Machine-learning estimates, not calculations

## P63/mmc V2AlC(0001) on I-42d CuInSe2(101)
estimated r2SCAN+rVV10 results
remark: this method failed a lab check: work of separation
interface separation energy: 2.88 J/m²

## Tl(0001) on WSi2(101) (molybdenum disilicide structure)
estimated r2SCAN+rVV10 results
remark: this method has passed no lab check, and failed one on pairs that react
work of interfacial separation per unit area: 1.45 J/m²

## hexagonal YGa2(11-20)/tetragonal Ba3In2O6(001) stack
estimated r2SCAN+rVV10 results
remark: this method failed a lab check: work of separation
interface separation energy: 1.35 J/m²

## cubic Pb(111)/cubic SrSe(100) stack
estimated r2SCAN+rVV10 results
remark: this method failed a lab check: work of separation
interface separation energy: 0.47 J/m²

## cubic GaAs(111)A/rhombohedral SrUO4(01-12) stack
estimated r2SCAN+rVV10 results
interface separation energy: 1.33 J/m²

## P4/nmm Ta2Se(001) on P42/ncm AuBr(001)
estimated r2SCAN+rVV10 results
remark: this method failed a lab check: work of separation
interface separation energy: 0.31 J/m²

## cubic CoSi2(111)/rhombohedral RhF3(0001) stack
estimated r2SCAN+rVV10 results
remark: this method failed a lab check: work of separation
interface separation energy: 3.77 J/m²

## cubic LaRu2(100)/cubic PdGa(100) stack
estimated r2SCAN+rVV10 results
interface separation energy: 2.82 J/m²

## trigonal MgO2H2(0001)/cubic K2Pt(111) stack
estimated r2SCAN+rVV10 results
interface separation energy: 0.62 J/m²

## orthorhombic HfTe5(010)/cubic PrH2(111) stack
estimated r2SCAN+rVV10 results
interface separation energy: 1.03 J/m²

## trigonal PtSe2(0001)/cubic YbIn(100) stack
estimated r2SCAN+rVV10 results
interface separation energy: 1.72 J/m²

## Cmc21 HfGeTe4(010) on P21/c LaTaO4(001)
estimated r2SCAN+rVV10 results
interface separation energy: 0.29 J/m²

## Pnma ZrPtGe(001) on R-3 Pd20Te7(11-20)
estimated r2SCAN+rVV10 results
interface separation energy: 2.92 J/m²

## cubic MgAu(110)/cubic YAg(111) stack
estimated r2SCAN+rVV10 results
interface separation energy: 2.09 J/m²

## P6/mmm NdGa2(0001) on Pm-3m PrCd(111)
estimated r2SCAN+rVV10 results
interface separation energy: 2.29 J/m²

## Ir(111) deposited on MgTiO3(10−14) (ilmenite structure)
estimated r2SCAN+rVV10 results
remark: this method failed a lab check: a work of adhesion's change between two substrates
work of interfacial separation per unit area: 1.24 J/m²